Approximate values from a learned model (not first-principles results).

* Zr3Os3IrP2 in P-62m: ML-PBEsol magnetic moment per atom 0.000 Bohr magnetons per atom
* AgIn3Sb2Se2 in P-4m2: ML-r2SCAN shifted to the HSE06 gap ideal solar cell efficiency η (thickness L = 0.5 μm, direct absorption) 10.8 %
* CdHg3Ru4Br18Cl6 in P-1: ML-r2SCAN+rVV10 separation of the two highest valence bands in the VBM spin channel 0.029 eV
* Ni5AuSi in P4/mmm: ML-r2SCAN product of bulk resistivity and mean free path (ρ0λ) along the optimal axis 9.0 ×10⁻¹⁶ Ω m²